AlNbBa2 [Pm] / ML-DFT (r2SCAN) / elastic shear modulus: 8.3 GPa
NiV2Ca2Ba4O12 [P2_1/c] / ML-r2SCAN+U / elastic shear modulus: 44.0 GPa
Li2ZrCr8Ga2S19 [P-1] / ML-r2SCAN+U / elastic shear modulus: 31.9 GPa
RuZrO4 [I4_1md] / ML-DFT (r2SCAN) / elastic shear modulus: 84 GPa